Task: estimate the ML-r²SCAN result for crystalline Zr3RhN4 on amorphous Al2O3 (remark: a learned potential made the glass).
Answer: unrelaxed work of separation 1.83 J/m²

Task: estimate the ML-r²SCAN result for a Nb₃Mo gate on a-Al₂O₃ (remark: a learned potential made the glass).
Answer: unrelaxed work of separation 2.71 J/m²

Q: What does ML-r²SCAN give for AuPt on amorphous HfSiO4 with 2 O/nm² between them (remark: a learned potential made the glass)?
A: The unrelaxed work of separation is 1.08 J/m².

Q: What does ML-r²SCAN give for a Co₃Au gate on a-SiO₂ (remark: a learned potential made the glass)?
A: The unrelaxed work of separation is 0.27 J/m².